# Estimates from a network trained on simulations for possibly hypothetical materials (not simulated directly)

With ML-DD-RSH-CAM, we obtain for P on S's site in Rb2S2 (P-62m) (remark: further charges may be stable) a transition level ε(+/0) measured from the VBM of 1.31 eV.
With ML-HSE06 hybrid DFT, we obtain for interstitial Ge in Ge3N4 (Fd-3m) (remark: further charges may be stable) a transition level ε(+/0) measured from the VBM of 3.12 eV.
With ML-r2SCAN with HSE06 band edges, we obtain for an Al-on-S antisite in rhombohedral AgAlS2 (R-3m, No. 166) (remark: further charges may be stable) a transition level ε(+/0) measured from the VBM of 1.73 eV.
With ML-HSE06 hybrid DFT, we obtain for interstitial H in Ba2MgWO6 (Fm-3m) (remark: further charges may be stable) a transition level ε(+/0) measured from the VBM of 3.69 eV.
With ML-r2SCAN+rVV10 with HSE06 band edges, we obtain for an In-on-Li antisite in triclinic Li5In3Bi2Te5S5 (P-1, No. 2) (remark: further charges may be stable) a transition level ε(+/0) measured from the VBM of 1.48 eV.
With ML-DD-RSH-CAM, we obtain for a Si dopant on a Ga site in tetragonal AgGa2AsSe2 (I-4m2, No. 119) (remark: further charges may be stable) a transition level ε(+/0) measured from the VBM of 1.16 eV.
Calculations on a vacancy on the O sublattice in trigonal Hg(IO3)2 (P3, No. 143) with ML-HSE06 hybrid DFT (remark: further charges may be stable) yield a transition level ε(+/0) measured from the VBM of 1.84 eV.
Calculations on interstitial Lu in Lu3TmO6 (Cmc21) with ML-DD-RSH-CAM (remark: further charges may be stable; 4f levels left out) yield a transition level ε(+/0) measured from the VBM of 6.28 eV.
With ML-r2SCAN+rVV10 with HSE06 band edges, we obtain for interstitial Li in cubic LiEuIrH6 (F-43m, No. 216) (remark: further charges may be stable) a transition level ε(+/0) measured from the VBM of 2.08 eV.
With ML-r2SCAN+rVV10 with HSE06 band edges, we obtain for Nb on Te's site in Bi2Sb4Te9 (P-3m1) (remark: further charges may be stable) a transition level ε(+/0) measured from the VBM of 0.18 eV.
With ML-r2SCAN with HSE06 band edges, we obtain for a P dopant on a N site in trigonal Th2N2Te (P-3m1, No. 164) (remark: further charges may be stable) a transition level ε(+/0) measured from the VBM of 0.10 eV.
Calculations on interstitial H in hexagonal Si (P63/mmc, No. 194) with ML-HSE06 hybrid DFT (remark: further charges may be stable) yield a transition level ε(+/0) measured from the VBM of 0.54 eV.
Calculations on a Mg-on-Zr antisite in trigonal MgSc2ZrTe6 (P-31m, No. 162) with ML-HSE06 hybrid DFT (remark: further charges may be stable) yield a transition level ε(+/0) measured from the VBM of 0.01 eV.
Calculations on Cl on O's site in AgInO2 (R-3m) with ML-HSE06 hybrid DFT (remark: further charges may be stable) yield a transition level ε(+/0) measured from the VBM of 1.53 eV.
With ML-HSE06 hybrid DFT, we obtain for a La dopant on a Be site in orthorhombic BeSnAsP (I212121, No. 24) (remark: further charges may be stable) a transition level ε(+/0) measured from the VBM of 1.28 eV.
With ML-r2SCAN+rVV10 with HSE06 band edges, we obtain for a S-on-Hg antisite in cubic ordered Hg0.25Cd0.75S (P-43m, No. 215) (remark: further charges may be stable) a transition level ε(+/0) measured from the VBM of 0.69 eV.
Calculations on a vacancy on the Ba sublattice in rhombohedral Ba3Sm2O6 (R-3c, No. 167) with ML-r2SCAN with HSE06 band edges (remark: further charges may be stable; 4f levels left out) yield a transition level ε(+/0) measured from the VBM of 0.50 eV.
Calculations on an Al dopant on a Zn site in orthorhombic Zn2SnSiN4 (Pmn21, No. 31) with ML-HSE06 hybrid DFT (remark: further charges may be stable) yield a transition level ε(+/0) measured from the VBM of 2.53 eV.
Calculations on a F dopant on an O site in tetragonal CaAu2O4 (I41/a, No. 88) with ML-r2SCAN with HSE06 band edges (remark: further charges may be stable) yield a transition level ε(+/0) measured from the VBM of 2.04 eV.
With ML-DD-RSH-CAM, we obtain for P vacancy in ZnP2 (P21/c) (remark: further charges may be stable) a transition level ε(+/0) measured from the VBM of 0.54 eV.
Calculations on an Al dopant on a Zn site in cubic ordered Mg0.75Zn0.25Te (P-43m, No. 215) with ML-r2SCAN+rVV10 with HSE06 band edges (remark: further charges may be stable) yield a transition level ε(+/0) measured from the VBM of 2.70 eV.
Calculations on a Te dopant on an O site in triclinic C6H5K2RbO7 (P-1, No. 2) with ML-HSE06 hybrid DFT (remark: further charges may be stable) yield a transition level ε(+/0) measured from the VBM of 1.41 eV.
With ML-r2SCAN+rVV10 with HSE06 band edges, we obtain for a Nd dopant on a Mg site in monoclinic Mg2HgS3 (Cc, No. 9) (remark: further charges may be stable; 4f levels left out) a transition level ε(+/0) measured from the VBM of 2.69 eV.
Calculations on a Cl dopant on a Te site in monoclinic CsTlTe (P21/m, No. 11) with ML-HSE06 hybrid DFT (remark: further charges may be stable) yield a transition level ε(+/0) measured from the VBM of 1.55 eV.